Output of a DFT surrogate for known or invented materials (not first-principles results).

ML-DFT-HSE06 predicts that rhombohedral Be$_4$Se$_3$S (R3m, no. 160) has an electronic polarizability α$_e$ of 18.5 Å³ per formula unit.
ML-DFT-HSE06 predicts that monoclinic CaPF$_7$ (P2$_1$/m, no. 11) has an electronic polarizability α$_e$ of 6.10 Å³ per formula unit.
ML-DFT-HSE06 gives rhombohedral CaMgO$_2$ (R$\bar{3}$m, no. 166) an electronic polarizability α$_e$ of 4.69 Å³ per formula unit.
ML-DFT-r2SCAN predicts that Rb3Ta(O2)4 (I-42m) has an electronic polarizability α$_e$ of 16.4 Å³ per formula unit.
ML-DFT-HSE06 predicts that rhombohedral Ag$_2$Ta$_4$O$_{11}$ (R$\bar{3}$c, no. 167) has an electronic polarizability α$_e$ of 27.4 Å³ per formula unit.
ML-r2SCAN+U and PBEsol+U predicts that UNBr (P4/nmm) has an electronic polarizability α$_e$ of 10.6 Å³ per formula unit.
ML-r2SCAN and r2SCAN+rVV10 gives GaGeTe (R-3m) an electronic polarizability α$_e$ of 15.3 Å³ per formula unit.
ML-r2SCAN+U and HSE06 predicts that rhombohedral Ca$_3$Zn$_2$Pt$_2$Pb$_3$O$_{12}$ (R$\bar{3}$c, no. 167) has an electronic polarizability α$_e$ of 41.3 Å³ per formula unit.
ML-DFT-HSE06 gives monoclinic ScLuIn$_2$Se$_4$ (P2/m, no. 10) an electronic polarizability α$_e$ of 35.0 Å³ per formula unit.
ML-DFT-HSE06 gives cubic Li$_{13}$P$_4$N$_{10}$F$_3$ (Fm$\bar{3}$m, no. 225) an electronic polarizability α$_e$ of 29.0 Å³ per formula unit.
ML-DFT-HSE06 predicts that orthorhombic CaS$_2$O$_5$ (Pbcn, no. 60) has an electronic polarizability α$_e$ of 10.1 Å³ per formula unit.
ML-DFT-HSE06 predicts that C11H14Cl3NO6 (P21) has an electronic polarizability α$_e$ of 28.3 Å³ per formula unit.